Estimated by a model fitted to DFT

Formula  Theory  Remark  Work of separation [J/m^2]
Zn(0001) on WO3(001) (monoclinic tungsten trioxide structure)  surrogate r²SCAN+rVV10  this method failed a lab check: a work of adhesion's change between two substrates  0.59
TiC(100) deposited on Ti3InN(100)  surrogate r²SCAN+rVV10  -  4.59
LuPd(110) deposited on TiS3(10-1)  surrogate r²SCAN+rVV10  this method failed a lab check: work of separation  2.46
SrHfO3(010) deposited on rhombohedral CuAlO2(01-12)  surrogate r²SCAN+rVV10  -  1.77
Ni2In3(10-10) deposited on PrCd(100)  surrogate r²SCAN+rVV10  -  2.62
Pd3Te2(010) deposited on CdTe(110)  surrogate r²SCAN+rVV10  this method failed a lab check: work of separation  0.77
Re(10-10) deposited on BaSnO3(110)  surrogate r²SCAN+rVV10  this method failed a lab check: work of separation  2.45
TaAs(001) deposited on SnO(001)  surrogate r²SCAN+rVV10  this method failed a lab check: work of separation  1.89
HfH2(112) deposited on NbAs(001)  surrogate r²SCAN+rVV10  -  2.96
Pm-3m MgAu(100) on C2/m Y2Si2O7(010)  surrogate r²SCAN+rVV10  this method failed a lab check: work of separation  1.43
HfIr3(100) deposited on Mo2B(001)  surrogate r²SCAN+rVV10  -  6.91
rhombohedral InSe(0001) deposited on SiC(111)A (F-43m)  surrogate r²SCAN+rVV10  -  0.6
P42/mnm TiO2(110) on F-43m CuI(110)  surrogate r²SCAN+rVV10  -  0.26
HoRh(111) deposited on In(001)  surrogate r²SCAN+rVV10  -  2.66
Pt3Si(10-1) deposited on Nb2B3(010)  surrogate r²SCAN+rVV10  -  4.46
Pm-3m TbMg(110) on Fd-3m LaPt2(110)  surrogate r²SCAN+rVV10  -  2.78
TiAl(101) deposited on CuAl(001)  surrogate r²SCAN+rVV10  -  3.15
Ta2Ni(110) deposited on ZrS(001)  surrogate r²SCAN+rVV10  -  2.82
MoP(10-11) deposited on NiMnSb(111)  surrogate r²SCAN+rVV10  -  3.36
ScGe2(001) deposited on Mo3B2(100)  surrogate r²SCAN+rVV10  -  3.68
Sn(110) deposited on KSmS2(10-11)  surrogate r²SCAN+rVV10  this method failed a lab check: work of separation  0.49
Ag(110) deposited on Fe(100)  surrogate r²SCAN+rVV10  -  2.52
NbAu2(10-10) deposited on TaAs(001)  surrogate r²SCAN+rVV10  -  4.88
Ba(110) on top of YAlO3(010) (orthorhombic perovskite type)  surrogate r²SCAN+rVV10  this method failed a lab check: a work of adhesion's change between two substrates  2.26